Li$_3$Y$_3$Si$_2$GeO$_{12}$ (Pnma) was studied in ML-DFT (r2SCAN), where its mean phonon frequency equals 423 cm-1.
W$_2$PdIr$_9$ (R3m) was studied in ML-DFT (r2SCAN), where its resistivity times mean free path along best axis equals 9.1 ×10⁻¹⁶ Ω m².